About these data: all values are estimated by a machine-learned model of the named method and are neither calculated nor measured. Some random noise has been added.

Here the relaxed separation energy per unit area for Pb(001) in contact with C40-structured TaSi2(11-21) across an interface containing 12.2 Cl atoms per square nanometre (remark: this method has passed no lab check, and failed one on pairs that react) is given by ML-r²SCAN+rVV10 as 1.13 J/m2.
This section concerns Ni(111) bonded to ZrO2(111) (baddeleyite type) with 5.1e14 O atoms per square centimetre in between (remark: not checked against measurements), whose relaxed separation work (lower of the values for leaving the impurity on the film or on the substrate) in ML-r²SCAN is 0.91 J/m2.
System: Sn(100) on SiC(11-20) (4H type) with O at a coverage of 1 ML between them (remark: this method failed its lab check); functional: ML-r²SCAN+rVV10; relaxed work of separation (impurity left on the energetically preferred surface): about 2.5 J/m2.
Density functional theory with ML-r²SCAN+rVV10 puts the work of adhesion (energy per area to part the interface into relaxed surfaces, leaving the impurity where the energy is lower) for a film of Nb(110) on ilmenite-structured MgTiO3(10-14) with 4.0e14 atoms/cm² of C at the interface (remark: this method failed a lab check: a work of adhesion's change between two substrates) at 1.8 J/m2.
The ML-r²SCAN+rVV10 relaxed separation work for CuPd(110) on X1 oxyorthosilicate-structured La2SiO5(-101) with Cl at 0.42 monolayer coverage trapped beneath the film (remark: this method failed a lab check: a work of adhesion's change between two substrates) is 0.8 J/m2.
The ML-r²SCAN prediction for the separation energy per unit area (after relaxation, impurity kept on the side that minimizes the energy) of Pb(111) deposited over F at a dose of 5.3e14 cm^-2 on Nb-terminated aluminium diboride-structured NbB2(0001) (remark: not checked against measurements) is about 1.2 J/m2.
Within ML-r²SCAN+rVV10, the work of separation (relaxed separated slabs minus the joined interface, per unit area, with the impurity on its preferred side) for the Cu(001)/molybdenum disilicide-structured MoSi2(001) stack with Cl at a dose of 7.8e14 cm^-2 between the layers (remark: this method has passed no lab check, and failed one on pairs that react) comes to about 0.6 J/m2.
In this work, the relaxed film-substrate work of separation for CuZn(110) deposited over 10.3 Cl atoms per square nanometre on HfO2(111) (baddeleyite type) (remark: not checked against measurements) at the ML-r²SCAN level is 0.1 J/m2.
With exchange and correlation described by ML-r²SCAN+rVV10, the relaxed work of separation (impurity left on the energetically preferred surface) for the Nb(110)/rock salt-structured LiF(110) boundary decorated with 7.5 atoms of F per square nanometre (remark: this method failed a lab check: a work of adhesion's change between two substrates) is 0.4 J/m2.
We report the ML-r²SCAN relaxed interfacial work of separation for the Au(111)-on-rutile-structured OsO2(110) interface carrying H at a dose of 2.8e14 cm^-2 (remark: not checked against measurements) as 0.5 J/m2.
Next is the Tl(0001)/Ti-terminated 211 MAX-structured Ti2AlN(0001) interface with Cl impurities at 1.1e15 cm⁻² (remark: this method has passed no lab check, and failed one on pairs that react), where ML-r²SCAN+rVV10 puts the work of separation at 0.58 J/m2.
ML-r²SCAN+rVV10 | In(101) on Hf-terminated orthorhombic perovskite-structured SrHfO3(101) with 6.0 atoms of Cl per square nanometre trapped beneath the film (remark: this method failed a lab check: a work of adhesion's change between two substrates) | work of separation after relaxation | 1.27 J/m2
With exchange and correlation described by ML-r²SCAN+rVV10, the relaxed work of separation (cost per unit area of detaching the film, with the impurity on the more favourable face) for the Pb(111)/β-YF3-structured YF3(111) interface after the addition of 2.5 atoms of F per square nanometre (remark: this method failed a lab check: a work of adhesion's change between two substrates) is 0.76 J/m2.
Next is Ru(0001) bonded to B-terminated aluminium diboride-structured VB2(0001) with 1.9 atoms/nm² of H in between (remark: not checked against measurements), where ML-r²SCAN puts the work of separation (relaxed, with the impurity staying on whichever surface gives the lower energy) at about 3.3 J/m2.
Density functional theory with ML-r²SCAN+rVV10 puts the relaxed adhesion energy (work per area to split the interface, minimized over which surface keeps the impurity) for the Ir(111)/ruthenium diboride-structured OsB2(110) junction incorporating Mn impurities at 6.0e14 cm⁻² (remark: this method has passed no lab check, and failed one on pairs that react) at 4.26 J/m2.
